Estimated by a model fitted to DFT

Compound & Functional & Remark & Interfacial work of separation [J/m²] \\
\hline
R-3m Cs2O(10-14) on Fd-3m ZnAl2O4(100) & ML-predicted r2SCAN+rVV10 & - & 1.8 \\
α-Ga(111) on body-centered tetragonal In(101) & ML-predicted r2SCAN+rVV10 & - & 1.21 \\
P21/c TaON(100) on I4/mmm CsAuCl3(001) & ML-predicted r2SCAN+rVV10 & - & 0.29 \\
cubic SrPd$_{2}$(110) on cubic TaN(100) & ML-predicted r2SCAN+rVV10 & - & 1.91 \\
hexagonal V$_{2}$AlC(0001) on cubic TiRu(110) & ML-predicted r2SCAN+rVV10 & - & 5.54 \\
rhombohedral Y$_{2}$C(0001) on bcc Ta(110) & ML-predicted r2SCAN+rVV10 & - & 2.85 \\
hexagonal Hf$_{5}$Ge$_{3}$(0001) on tetragonal MnPd(110) & ML-predicted r2SCAN+rVV10 & - & 3.36 \\
orthorhombic ScGe(001) on tetragonal Ti$_{3}$Ge(101) & ML-predicted r2SCAN+rVV10 & - & 2.72 \\
trigonal Ta$_{2}$C(0001) on rhombohedral TlBiS$_{2}$(0001) & ML-predicted r2SCAN+rVV10 & this method failed a lab check: work of separation & 0.84 \\
hexagonal Zr$_{5}$Al$_{3}$C(10$\bar{1}$1) on orthorhombic Ti$_{6}$Ge$_{5}$(011) & ML-predicted r2SCAN+rVV10 & - & 3.99 \\
cubic YZn(111) on tetragonal Co$_{2}$B(101) & ML-predicted r2SCAN+rVV10 & - & 3.42 \\
cubic CoAl(111) on tetragonal CuAu(110) & ML-predicted r2SCAN+rVV10 & - & 3.35 \\
pyrite-type RuTe$_{2}$(110) on cubic SiC$_{2}$N$_{4}$(110) & ML-predicted r2SCAN+rVV10 & - & 0.72 \\
Zr(0001)/LaPO$_{4}$(001) & ML-predicted r2SCAN+rVV10 & this method failed a lab check: a work of adhesion's change between two substrates & 1.5 \\
orthorhombic InI(111) on rhombohedral KPrTe$_{2}$(10$\bar{1}$4) & ML-predicted r2SCAN+rVV10 & - & 0.36 \\
Fd-3m MgAl2O4(110) on P-4m2 InGaAs2(100) [zincblende (110)] & ML-predicted r2SCAN+rVV10 & - & 1.1 \\
fcc Au(110) on tetragonal CuGaSe$_{2}$(101) & ML-predicted r2SCAN+rVV10 & this method failed a lab check: work of separation & 1.11 \\
orthorhombic Sr$_{2}$Ta$_{2}$O$_{7}$(010) on rock-salt NiO(100) & ML-predicted r2SCAN+rVV10 & - & 1.17 \\
Fdd2 Y3Ge5(001) on Fm-3m YP(100) & ML-predicted r2SCAN+rVV10 & - & 1.08 \\
α-Ga(111) on orthorhombic CoGe$_{2}$(110) & ML-predicted r2SCAN+rVV10 & - & 2.52 \\
I4/mmm TiGa3(001) on Fm-3m Pd(110) & ML-predicted r2SCAN+rVV10 & - & 4.41 \\
cubic ScPdSb(100) on rhombohedral RbNdSe$_{2}$(10$\bar{1}$4) & ML-predicted r2SCAN+rVV10 & - & 1.11 \\
Cu(111)/SrMoO$_{3}$(110) & ML-predicted r2SCAN+rVV10 & this method has passed no lab check, and failed one on pairs that react & 1.4 \\
rutile RuO$_{2}$(101) on fluorite-type HgF$_{2}$(111) & ML-predicted r2SCAN+rVV10 & this method failed a lab check: work of separation & 1.51 \\
Al3Sc(111) on B-ended ZrB2(0001) (aluminium diboride structure) & ML-predicted r2SCAN+rVV10 & this method has passed no lab check, and failed one on pairs that react & 3.94 \\
tetragonal Fe$_{2}$B(001) on rock-salt TbTe(100) & ML-predicted r2SCAN+rVV10 & - & 2.3 \\
I4/mmm NbGa3(001) on Pnma Ni2Si(001) & ML-predicted r2SCAN+rVV10 & - & 3.29 \\
orthorhombic BaZnF$_{4}$(110) on orthorhombic Li$_{2}$PdO$_{2}$(001) & ML-predicted r2SCAN+rVV10 & - & 1.19 \\
Fd-3m LiGa(110) on Cmcm V2B3(010) & ML-predicted r2SCAN+rVV10 & - & 2.9 \\
B$_{27}$-TiB(001) on tetragonal CuAu(001) & ML-predicted r2SCAN+rVV10 & - & 4.06 \\
MAX-phase Ti$_{2}$AlN(0001) on hexagonal K$_{3}$Sb(0001) & ML-predicted r2SCAN+rVV10 & this method failed a lab check: work of separation & 0.84 \\
fcc Rh(111) on trigonal Ti$_{3}$O(10$\bar{1}$0) & ML-predicted r2SCAN+rVV10 & - & 5.02 \\